Machine-learning estimates, not calculations

According to ML-estimated hybrid DFT (HSE06), a defect pair of phosphorus at the carbon position and strontium at the carbon position in 4H-SiC (remark: shallow levels aren't counted) has an ε(0/-1) − Ev of 2.01 eV.

At the ML-predicted hybrid DFT (HSE06) level, a defect pair of boron at the aluminum position and tellurium at the nitrogen position in wurtzite AlN (P6₃mc) (remark: shallow levels aren't counted) shows an ε(+1/0) − Ev of 5.1 eV.

According to ML-predicted hybrid DFT (HSE06), a defect pair of aluminum at the hafnium position and a chromium interstitial defect in HfO₂ (Pca2₁) (remark: shallow levels aren't counted) has an ε(-2/-3) − Ev of 5.58 eV.

At the estimated hybrid DFT (HSE06) level, B on Ge's site next to Sb on Ge's site in rutile GeO2 (P42/mnm) (remark: shallow levels aren't counted) shows an ε(+1/0) − Ev of 0.25 eV.